| compound | symmetry | case | functional | remark | ionization potential [eV] |
|---|---|---|---|---|---|
| Li2CdSiTe4 | I-42m | (101) surface | ML-r2SCAN | - | 5.2 |
| (230) CaGeSe2 surface | Pmn21 | - | ML-r2SCAN+rVV10 | - | 4.7 |
| (010) Cu2SnO4 surface | Pnma | - | ML-r2SCAN | - | 6.1 |
| (110) Ca3AlSb3 surface | Cmce | - | ML-r2SCAN | - | 3.8 |
| (001) Bi3O2SeSCl surface | P4/nmm | - | ML-r2SCAN+rVV10 | - | 6.1 |
| (102) KSn2Br5 surface | I4/mcm | - | ML-r2SCAN | - | 6.3 |
| (-112) Mg6Al2Ga4S3O12 surface | P-1 | - | ML-r2SCAN+rVV10 | - | 5.5 |
| (10-1) As3N5 surface | P21/c | - | ML-r2SCAN | - | 5.9 |
| magnesium tetraborate (MgB4O7) | Ama2 | (100) slab | ML-r2SCAN | - | 8.2 |
| LiCuS2 | Pnnm | (001) surface | ML-r2SCAN+rVV10 | - | 5.7 |
| (101) BeAl4Te7 surface | C2 | - | ML-r2SCAN | - | 5.6 |
| SrCu2O3 | I41/amd | (101) surface | ML-r2SCAN | - | 3.8 |
| Al4Zn2SiGeN8 | Pca21 | (010) surface | ML-r2SCAN+rVV10 | - | 5.7 |
| (010) SrLi2SnS4 surface | I222 | - | ML-r2SCAN | - | 6.6 |
| (112) Hg2GeTe4 surface | I-42m | - | ML-r2SCAN+rVV10 | - | 5.3 |
| InAl7O12 | P-1 | (110) surface | ML-r2SCAN | - | 6.9 |
| magnesium metaphosphate (MgP2O6) | P-31m | (0001) slab | ML-r2SCAN | - | 6.3 |
| magnesium selenide (MgSe) | P-62m | (30-31) slab | ML-r2SCAN+rVV10 | - | 5.8 |
| (001) Cs6PtB4S10 surface | C2/m | - | ML-r2SCAN | - | 3.8 |
| bismuth orthovanadate (BiVO4) | I-4 | (100) slab | ML-r2SCAN | - | 7.9 |
| (001) CsAs3O8 surface | C2/c | - | ML-r2SCAN+U | - | 6.2 |
| Sr2AuSb | Fm-3m | (110) surface | ML-r2SCAN+rVV10 | - | 3.3 |
| TiO2 | P21/c | (110) surface | ML-r2SCAN | - | 7.6 |
| Y2Se3 | C2/m | (20-1) surface | ML-r2SCAN | - | 5.9 |
| barium orthotellurate (Ba3TeO6) | P21/c | (10-2) slab | ML-r2SCAN+rVV10 | - | 3.9 |
| (010) TiV2O7 surface | C2/c | - | ML-r2SCAN | - | 8.3 |
| (100) BeIn2SnN4 surface | I-4 | - | ML-r2SCAN+rVV10 | - | 5.0 |
| (110) Cs4PdTe2Cl2 surface | Cmmm | - | ML-r2SCAN+rVV10 | - | 3.2 |
| (12-1) Na4Ti2CuAgS8 surface | Pm | - | ML-r2SCAN | - | 5.0 |
| permanganate of potash (KMnO4) | Pbcn | (010) slab | ML-r2SCAN+rVV10 | - | 7.4 |
| (001) FrTbTe4 surface | P4/nbm | - | ML-r2SCAN | 4f levels left out | 1.3 |
| HgCdSeS | Cc | (010) surface | ML-r2SCAN+rVV10 | - | 5.9 |